Surrogate-model predictions

Calculations on K(100) on a K2Se3(010) substrate with estimated r²SCAN+rVV10 (remark: this method failed a lab check: work of separation) yield a work of separation of 1.4 J/m2.